{"compound": "amorphous Si60Sr21Al19 oxynitride with 14% N", "method": "ML-r2SCAN", "remark": "a learned potential made the glass", "estimated gap with tail states [eV]": 3.72}
{"compound": "amorphous Ga–Si–Te–S (11 at.% Ga, 7 at.% Si, 59 at.% Te and 23 at.% S)", "method": "ML-HSE06", "remark": "a learned potential made the glass", "estimated gap without tail states [eV]": 1.46}
{"compound": "amorphous gallium scandium oxide (Sc/(Ga+Sc) = 0.44)", "method": "ML-r2SCAN", "remark": "a learned potential made the glass", "estimated gap with tail states [eV]": 3.61}
{"compound": "amorphous Ga–As–Sb–Se–S (8 at.% Ga, 27 at.% As, 10 at.% Sb, 37 at.% Se and 18 at.% S)", "method": "ML-HSE06", "remark": "a learned potential made the glass", "estimated gap without tail states [eV]": 2.11}
{"compound": "amorphous GeAlOx (Ge:Al = 95:5)", "method": "ML-HSE06", "remark": "a learned potential made the glass", "estimated gap with tail states [eV]": 4.83}
{"compound": "amorphous Ga–Sb–Te–Se (27 at.% Ga, 31 at.% Sb, 22 at.% Te and 20 at.% Se)", "method": "ML-HSE06", "remark": "a learned potential made the glass", "estimated gap without tail states [eV]": 1.60}
{"compound": "amorphous Ga20Ge9Te33Se38", "method": "ML-r2SCAN+D3", "remark": "a learned potential made the glass", "estimated gap without tail states [eV]": 1.22}
{"compound": "amorphous Y47Se35La18 oxide", "method": "ML-HSE06", "remark": "a learned potential made the glass", "estimated gap with tail states [eV]": 4.64}